# ML estimates for real and hypothetical materials (not calculations)

ML-r2SCAN predicts that the Zr₂RhGe₂ (201) surface in P4/mbm, no. 127 has a surface formation energy of 1.64 J/m2. ML-r2SCAN+rVV10 with HSE06 band edges gives a rhombohedral PrAlO₃(101̄4)/β-PbF₂(111) junction (remark: 4f levels left out) a VBM of PrAlO₃ relative to PbF₂ of 0.73 eV.